Output of a DFT surrogate for possibly hypothetical materials (not simulated directly)

With ML-r2SCAN+rVV10, we obtain for Ba₂BrPo₃Tb in P4/nmm a hole mass of 0.53 m_e.
Calculations on NaLaW2O8 in C2/c with ML-r2SCAN+U (remark: without LO-TO splitting) yield a top optical phonon of 933 cm-1.
With ML-HSE06+SOC, we obtain for AlAs0.125P0.875/MgS on GaAs(001) (remark: this method failed a lab check) an electron barrier from the first layer into the second of 0.63 eV.
With ML-r2SCAN with HSE06 band edges, we obtain for the ZrW₂/beryllium telluride (001) interface (remark: this method failed a lab check) an electron barrier of 1.72 eV.
Calculations on largely disordered V₃Mo on an a-Al₂O₃ substrate with ML-r²SCAN (remark: a learned potential made the glass; this method failed a lab check) yield an effective work function of 3.93 eV.
Calculations on P42/mnm CoGa3(111) on Fm-3m TiC(100), fit 2 with ML-r2SCAN+rVV10 (remark: this method failed a lab check) yield a work of separation of 2.19 J/m².
Calculations on AsAuHg₂O₄(0 4 1) in Pbam with ML-r²SCAN yield a surface energy of 0.32 J/m2.
Calculations on a lithium orthoniobate (110)/indium phosphide (110) stack with ML-r2SCAN+rVV10 with HSE06 band edges yield a valence offset (film less substrate) of -2.64 eV.
With ML-r2SCAN+rVV10 with HSE06 band edges, we obtain for a zinc fluoride (101)/calcium carbonate (101̄4) stack a valence offset (film less substrate) of -1.53 eV.
With ML-r²SCAN, we obtain for Gd₂Ge₂O₇ (gadolinium digermanate) in P1 a mean electron mass of 0.50 m_e.
Calculations on a-Fe-Li (17 at.% Li, balance Fe) with ML-r²SCAN (remark: a learned potential made the glass; the modulus is about 15% above a fully relaxed glass's) yield a Young's modulus of 111 GPa.
With ML-r2SCAN+rVV10, we obtain for Ge₂SeTe(0 1 0) in P2₁/c an ionization energy of 4.67 eV.
With ML-r2SCAN+rVV10, we obtain for non-crystalline BZrTiMgON (10.7 at.% B, 9.9 at.% Zr, 9.9 at.% Ti, 9.1 at.% Mg, 50.6 at.% O and 9.6 at.% N) (remark: a learned potential made the glass) a formation energy of -2.84 eV/atom.
With ML-r2SCAN with HSE06 band edges, we obtain for Nb replacing Ti (Nb_Ti) in MgTi₂O₅ (magnesium dititanate) in Cmcm (remark: further charges may be stable) a transition level above valence band (+1/0) of 4.03 eV.
Calculations on W(110) on PbO(001) (litharge structure) with ML-r2SCAN+rVV10 with HSE06 band edges yield an electron barrier of 0.64 eV.
With ML-r2SCAN+rVV10, we obtain for a two-layer AgAlP₂Se₆ slab (remark: this method failed a lab check) a work of separation of 0.257 J/m².